| crystal | functional | remark | result |
|---|---|---|---|
| β-Ga1.5In0.5O3/β-In0.5Al1.5O3 interface, coherently strained to (001)-oriented β-In0.5Ga1.5O3 | an ML model of a dielectric-dependent hybrid + SOC | this method failed a lab check | VBM of β-In0.5Ga1.5O3 relative to β-Al1.5In0.5O3 0.35 eV |
| Ba0.5Sr0.5HfO3/SrHfO3 on LaScO3(001) | an ML model of a dielectric-dependent hybrid + SOC | this method failed a lab check | VBM of Ba0.5Sr0.5HfO3 relative to SrHfO3 0.04 eV |
| BaTi0.5Sn0.5O3/BiYO3 interface, coherently strained to (001)-oriented PrScO3 | an ML model of a dielectric-dependent hybrid + SOC | this method failed a lab check | VBM of BaSn0.5Ti0.5O3 relative to BiYO3 -1.35 eV |
| β-Ga1.25Al0.75O3/β-In0.25Al0.75GaO3 interface, coherently strained to (010)-oriented β-Al0.5Ga1.5O3 | an ML model of a dielectric-dependent hybrid + SOC | this method failed a lab check | VBM of β-Al0.75Ga1.25O3 relative to β-Al0.75In0.25GaO3 -0.01 eV |
| β-Al0.5Ga1.5O3/β-Al1.25In0.25Ga0.5O3 on β-Al0.75In0.5Ga0.75O3(010) | an ML model of a dielectric-dependent hybrid + SOC | this method failed a lab check | VBM of β-Al0.5Ga1.5O3 relative to β-Al1.25In0.25Ga0.5O3 0.24 eV |
| β-In0.25Al0.75GaO3/β-Al1.25In0.5Ga0.25O3 interface, coherently strained to (010)-oriented β-Ga2O3 | an ML model of a dielectric-dependent hybrid + SOC | this method failed a lab check | VBM of β-Al0.75In0.25GaO3 relative to β-Al1.25In0.5Ga0.25O3 0.16 eV |
| potassium niobate/KSb0.5Ta0.5O3 interface, coherently strained to (001)-oriented PbTiO3 | an ML model of a dielectric-dependent hybrid + SOC | this method failed a lab check | VBM of KNbO3 relative to KTa0.5Sb0.5O3 0.55 eV |
| Ca0.5Pb0.5HfO3/Y0.5Bi0.5Sc0.75Lu0.25O3 on LaScO3(001) | an ML model of a dielectric-dependent hybrid + SOC | this method failed a lab check | VBM of Ca0.5Pb0.5HfO3 relative to Y0.5Bi0.5Sc0.75Lu0.25O3 0.08 eV |
| LaSc0.25Al0.75O3/calcium hafnate interface, coherently strained to (001)-oriented LaGaO3 | an ML model of a dielectric-dependent hybrid + SOC | this method failed a lab check | VBM of LaAl0.75Sc0.25O3 relative to CaHfO3 0.38 eV |
| KTa0.5Sb0.5O3/CaHf0.25Sn0.75O3 on SrZr0.25Ti0.75O3(001) | an ML model of a dielectric-dependent hybrid + SOC | this method failed a lab check | VBM of KTa0.5Sb0.5O3 relative to CaHf0.25Sn0.75O3 0.08 eV |
| LaSc0.25Al0.75O3/Ca0.5Pb0.5Sn0.75Ge0.25O3 interface, coherently strained to (001)-oriented YLuO3 | an ML model of a dielectric-dependent hybrid + SOC | this method failed a lab check | VBM of LaAl0.75Sc0.25O3 relative to Ca0.5Pb0.5Sn0.75Ge0.25O3 -0.57 eV |
| β-In0.5Al1.5O3/β-AlGa0.75In0.25O3 interface, coherently strained to (001)-oriented β-Ga2O3 | an ML model of a dielectric-dependent hybrid + SOC | this method failed a lab check | VBM of β-Al1.5In0.5O3 relative to β-AlIn0.25Ga0.75O3 -0.13 eV |
| K0.5Ag0.5TaO3/BiLuO3 on Y0.5Bi0.5ScO3(001) | an ML model of a dielectric-dependent hybrid + SOC | this method failed a lab check | VBM of K0.5Ag0.5TaO3 relative to BiLuO3 -0.92 eV |
| β-Ga0.75Al1.25O3/β-Ga1.5Al0.5O3 interface, coherently strained to (001)-oriented β-Al0.75Ga1.25O3 | an ML model of a dielectric-dependent hybrid + SOC | this method failed a lab check | VBM of β-Al1.25Ga0.75O3 relative to β-Al0.5Ga1.5O3 -0.21 eV |
| LaIn0.25Sc0.75O3/SrHf0.75Zr0.25O3 interface, coherently strained to (001)-oriented PbZr0.5Sn0.5O3 | an ML model of a dielectric-dependent hybrid + SOC | this method failed a lab check | VBM of LaSc0.75In0.25O3 relative to SrZr0.25Hf0.75O3 0.52 eV |
| β-Ga2O3/β-Ga1.75Al0.25O3 interface, coherently strained to (−201)-oriented β-AlIn0.25Ga0.75O3 | an ML model of a dielectric-dependent hybrid + SOC | this method failed a lab check | VBM of β-Ga2O3 relative to β-Al0.25Ga1.75O3 0.01 eV |